Estimated by a model fitted to DFT

crystal & method & interface separation energy [J m⁻²] \\
\hline
Ni$_2$In$_3$ (01-11) on a zirconium dodecaboride (111) substrate & ML-r2SCAN+rVV10 & 2.74 \\
hexagonal cadmium selenide (11-20) on a strontium orthotitanate (110) substrate & ML-r2SCAN+rVV10 & 0.64 \\